1. LaCu3Al2 (space group P-3m1), (10-11) surface: ML-r²SCAN work function 3.59 eV
2. cadmium selenide/magnesium selenide heterojunction, pseudomorphic on InP(001): ML-HSE06 + SOC (remark: this method failed a lab check) electron barrier from the first layer into the second 1.31 eV
3. I4/mcm copper dialuminide (110)/Imma BaAg2(011) interface: ML-r2SCAN+rVV10 (remark: this method failed a lab check) work of separation 1.51 J/m²
4. (10-1)-oriented Ba2 Ga1 Na1 S4 surface (space group No. 11), from the bulk band edges: ML-r2SCAN+rVV10 ionization potential 4.20 eV
5. (011)-oriented Na5 S4 Y1 surface (space group No. 71): ML-r²SCAN ionization potential 4.19 eV
6. 1L gallium telluride in contact with lead(100): ML-r2SCAN+rVV10 with HSE06 band edges (remark: this method failed a lab check) electron barrier 0.49 eV
7. Al1 In1 O4 Zn1 (space group No. 9): ML-r²SCAN bulk modulus 167 GPa
8. Mn1 O5 Si1 Sr1 (space group No. 62): ML-r2SCAN+U and HSE06 static dielectric constant 11.4
9. Si62N13H25 glass (mass density 2.770 g cm⁻³): ML-r2SCAN+rVV10 (remark: a learned potential made the glass) formation energy 0.04 eV/atom
10. Cs1 Lu1 O4 (space group No. 88): ML-HSE06 static dielectric constant 8.6
11. Cu3 Ga3 S2 Te4 (space group No. 42): ML-r2SCAN+rVV10 mean lattice thermal conductivity with one isotope of each element at 300 K by the Boltzmann equation in r2SCAN 5.4 W/(m K)
12. ruthenium (space group No. 194), single iron impurity atom: ML-r²SCAN heat of solution from its element 0.42 eV
13. lanthanum in hexagonal close-packed cobalt at 400 K: ML-r²SCAN free energy of segregation to grain boundaries -1.80 eV
14. Co3 Li5 O8 (space group No. 1), neutral missing O atom, O-rich: ML-r2SCAN+U formation energy 1.93 eV
15. zinc telluride (110)/iridium interface: ML-r²SCAN interface energy 1.53 J/m²
16. Fe1 Mg3 O24 P6 Sn2 (space group No. 146): ML-r2SCAN+U plasma frequency 0.45 eV
17. In2 Sc3 Zn1 (space group No. 8): ML-r²SCAN predicted band gap 0.00 eV
18. largely disordered AuHf on amorphous ZrO2: ML-r²SCAN (remark: a learned potential made the glass) unrelaxed work of separation 4.09 J/m²
19. Dy2 In4 O9 (space group No. 2): ML-r²SCAN mean electron effective mass 0.32 electron masses
20. As1 Ga1 Se1 Si1 (space group No. 156): ML-r2SCAN+rVV10 bulk modulus 34.2 GPa
21. Sr3RuF10 (space group P-6m2), (0001) surface: ML-r²SCAN surface energy 0.41 J/m²
22. Ta(110) on Sn-ended CaSnO3(010) (orthorhombic perovskite structure): ML-r2SCAN+rVV10 with HSE06 band edges electron barrier 0.64 eV
23. 82Y2O3·18P2O5 glass: ML-r2SCAN+rVV10 (remark: a learned potential made the glass) formation energy -3.64 eV/atom
24. (101)-oriented Ge2 Ni3 Pt1 surface (space group No. 99): ML-r²SCAN surface energy 1.41 J/m²
25. Na9 O18 Rh1 Si6 (space group No. 146): ML-r2SCAN+U bulk modulus 78 GPa
26. R-3m NaTmS2(0001)/Fm-3m lead sulfide (110) interface: ML-r2SCAN+rVV10 (remark: this method failed a lab check) work of separation 0.53 J/m²
27. Ge2ON2 (space group Pnma): ML-r²SCAN bulk modulus 61 GPa
28. Fm-3m NdSe(100) on R-3c Al2O3(0001), fit 3: ML-r2SCAN+rVV10 with HSE06 band edges (remark: this method failed a lab check; 4f levels left out) electron barrier 3.21 eV
29. diamond(111)/Er3Si5 interface: ML-r²SCAN interface energy 2.74 J/m²
30. (100)-oriented Pd1 Rb2 S12 Si5 surface (space group No. 140): ML-r²SCAN ionization potential 5.39 eV
31. Hg2Zn2OF6 (space group Fd-3m), at 300 K: ML-r²SCAN isotopically pure lattice thermal conductivity 2.30 W/(m K)
32. K2 Sr2 Te3 (space group No. 166): ML-r²SCAN predicted band gap 2.47 eV